Surrogate-model predictions

When CaZrO3(001) with a Nb(110) overlayer is calculated with ML-predicted r2SCAN+rVV10 (remark: this method failed a lab check: a work of adhesion's change between two substrates), the ideal work of separation (W_sep) is 1.96 J/m2.
When Nb-ended NbB2(0001) with a Ru(0001) overlayer is calculated with ML-predicted r2SCAN+rVV10 (remark: this method has passed no lab check, and failed one on pairs that react), the ideal work of separation (W_sep) is 6.07 J/m2.
When a cubic CoSi2(110)/perovskite NdRhO3(100) stack is calculated with ML-predicted r2SCAN+rVV10 (remark: this method failed a lab check: work of separation), the separation work is 3.14 J/m2.
We ran ML-predicted r2SCAN+rVV10 on a hexagonal Sr(10-10)/B2 YAg(110) stack and found that its separation work is 1.2 J/m2.
When a fcc Cu(111)/hexagonal Ti(10-11) stack is calculated with ML-predicted r2SCAN+rVV10, the separation work is 3.97 J/m2.
When I4/mmm VNi3(112) on C2/c Cu6Sn5(110) is calculated with ML-predicted r2SCAN+rVV10, the separation work is 3.08 J/m2.
We ran ML-predicted r2SCAN+rVV10 on a monoclinic TaTe2(20-1)/rhombohedral GeSb2Te4(0001) stack (remark: this method failed a lab check: work of separation) and found that its separation work is 0.29 J/m2.
When Pm-3m TmAu(110) on R-3m MgCN2(01-12) is calculated with ML-predicted r2SCAN+rVV10 (remark: this method failed a lab check: work of separation), the separation work is 1.04 J/m2.
We ran ML-predicted r2SCAN+rVV10 on a tetragonal NbP(001)/wurtz-stannite Cu2HgSiSe4(010) stack (remark: this method failed a lab check: work of separation) and found that its separation work is 2.32 J/m2.
When a hexagonal Pd2Si(0001)/perovskite YScO3(110) stack is calculated with ML-predicted r2SCAN+rVV10 (remark: this method failed a lab check: work of separation), the separation work is 1.27 J/m2.
We ran ML-predicted r2SCAN+rVV10 on an orthorhombic ZrTe5(010)/hcp Lu(10-11) stack and found that its separation work is 2.18 J/m2.
We ran ML-predicted r2SCAN+rVV10 on P63/mmc Be(0001) on P42/mbc SeO2(100) (remark: this method failed a lab check: work of separation) and found that its separation work is 1.44 J/m2.
We ran ML-predicted r2SCAN+rVV10 on P6422 TaSi2(10-10) on Pbam Pb3O4(100) (remark: this method failed a lab check: work of separation) and found that its separation work is 3.12 J/m2.
We ran ML-predicted r2SCAN+rVV10 on a rhombohedral Ni3C(01-12)/cubic LuRh2(111) stack and found that its separation work is 4.41 J/m2.
When a cubic LaZn(100)/cubic DyH2(111) stack is calculated with ML-predicted r2SCAN+rVV10, the separation work is 1.47 J/m2.
When a bcc K(110)/cubic NaBr(110) stack is calculated with ML-predicted r2SCAN+rVV10 (remark: this method failed a lab check: work of separation), the separation work is 0.3 J/m2.
We ran ML-predicted r2SCAN+rVV10 on I4/mcm Mo2B(211) on P4/nmm LaOCl(001) (remark: this method failed a lab check: work of separation) and found that its separation work is 0.8 J/m2.
When a tetragonal NbPd3(001)/tetragonal Sn(100) stack is calculated with ML-predicted r2SCAN+rVV10, the separation work is 3.03 J/m2.
We ran ML-predicted r2SCAN+rVV10 on a fcc Pt(111)/orthorhombic V2MoO8(010) stack (remark: this method failed a lab check: work of separation) and found that its separation work is 1.25 J/m2.
We ran ML-predicted r2SCAN+rVV10 on a cubic YbHg(110)/tetragonal ZrH2(101) stack and found that its separation work is 1.77 J/m2.
We ran ML-predicted r2SCAN+rVV10 on a cubic Li2S(111)/chalcopyrite CuBS2(110) stack and found that its separation work is 0.37 J/m2.
When Sn-ended Ti2SnC(0001) with a Pd(001) overlayer is calculated with ML-predicted r2SCAN+rVV10 (remark: this method has passed no lab check, and failed one on pairs that react), the ideal work of separation (W_sep) is 3.91 J/m2.
When a tetragonal Mo5Ge3(110)/cubic NbC(100) stack is calculated with ML-predicted r2SCAN+rVV10, the separation work is 2.58 J/m2.
We ran ML-predicted r2SCAN+rVV10 on a tetragonal CoSn2(101)/tetragonal BaNb4O6(100) stack and found that its separation work is 1.79 J/m2.